Estimates, from a fitted model

Columns: ML-estimated highest phonon frequency [cm-1]; ML-estimated hardness [gigapascals]; ML-estimated bulk modulus K [gigapascals]
Zn0.3Cd0.7S | 319, 1.45, 64
LuGdO3 | 625, 7.8, 155
monoclinic LaBrMoO4 [No. 7] | 880, 3.51, 57
BiNi2SbO6 | 698, 7.3, 145
AgCl0.01I0.99 | 122, 0.268, 24.0
Ca0.82Ge0.18Se | 218, 2.71, 52
Cs2LiZnC6N6 | 2048, 1.60, 19.0
Al2Gd2SiGe | 380, 4.34, 84
CaIr0.23Rh0.77O3 | 673, 9.9, 166
RbCuIr2F9 | 636, 3.78, 45.6
AgGdGe3S5 | 334, 2.05, 49.3
Yb3Si4Pd4 | 350, 5.7, 128
Sr5GeGa3 [P63/mcm] | 186, 2.10, 32.2
Zr2O9As2 | 988, 7.1, 105
HoN4HO12 | 2192, 1.25, 24.9
rhombohedral CoS2Ag [No. 166] | 404, 2.80, 88
CsVC2 | 1382, 5.0, 38.7
Ag4Nb | 192, 1.94, 123
Ca3GeTe4 | 189, 2.12, 40.4
Rb2NaMnC6N6 | 2127, 2.04, 22.8
H6Zr2S6O | 2584, 1.78, 18.5